At the ML-DFT (r2SCAN) level, Cs2La2Hg (C2/c) shows a ΔEf of -0.09 eV/atom.
At the ML-DFT (r2SCAN) level, LaNi9Y2 (P4/mmm) shows a ΔEf of -0.20 eV/atom.
At the ML-r2SCAN+rVV10 level, Bi2NiSiS6 (Pnma) shows a ΔEf of -0.52 eV/atom.
According to ML-DFT (r2SCAN), Ag6Mo2O7ClF3 (P3m1) has a ΔEf of -1.34 eV/atom.
According to ML-DFT (r2SCAN), EuMg2OsH8 (P-3m1) has a ΔEf of -0.46 eV/atom.
At the ML-DFT (r2SCAN) level, Sr2Pd3Ge5 (Ibam) shows a ΔEf of -0.65 eV/atom.
According to ML-r2SCAN+rVV10, NaBaAgSiO4 (P213) has a ΔEf of -2.42 eV/atom.
At the ML-r2SCAN+rVV10 level, PbMgSe2 (R-3m) shows a ΔEf of -1.02 eV/atom.
At the ML-r2SCAN+rVV10 level, Y8Cr5Sn3Te24 (Cm) shows a ΔEf of -0.97 eV/atom.
According to ML-DFT (r2SCAN), La2ZnGa (F-43m) has a ΔEf of -0.45 eV/atom.
At the ML-DFT (r2SCAN) level, Mg24Ti6V3In20Ga12 (P-43m) shows a ΔEf of -0.18 eV/atom.
According to ML-DFT (r2SCAN), BaPd4F12 (Im-3) has a ΔEf of -1.92 eV/atom.
At the ML-HSEsol level, RbAsS3 (P63mc) shows a ΔEf of -0.51 eV/atom.
At the ML-DFT (r2SCAN) level, La3Be3W2Si (P-62m) shows a ΔEf of 0.02 eV/atom.
At the ML-DFT (r2SCAN) level, Mn5Ru6Ge (Cmmm) shows a ΔEf of -0.19 eV/atom.
According to ML-HSE06+D3, ZnSnSbAs (Cc) has a ΔEf of -0.12 eV/atom.
According to ML-DFT (r2SCAN), Lu5Pd2Bi (P-6) has a ΔEf of -0.70 eV/atom.
According to ML-DFT (r2SCAN), MnNiCd4 (C2/m) has a ΔEf of 0.02 eV/atom.
At the ML-DFT (r2SCAN) level, Cr7CoCu4Pd10Au42 (P4/mmm) shows a ΔEf of -0.10 eV/atom.
At the ML-DFT (r2SCAN) level, CuNiSe8 (C2/m) shows a ΔEf of -0.07 eV/atom.
According to ML-DFT (r2SCAN), Y2RhCoGe4 (Amm2) has a ΔEf of -0.72 eV/atom.
At the ML-r2SCAN+rVV10 level, MgSnGe2Se4 (P-4m2) shows a ΔEf of -0.52 eV/atom.
According to ML-hybrid DFT (HSE06), MgAl2SnN4 (Pc) has a ΔEf of -0.92 eV/atom.
At the ML-r2SCAN+rVV10 level, Mg3Zn3S2O4 (Pmmn) shows a ΔEf of -2.00 eV/atom.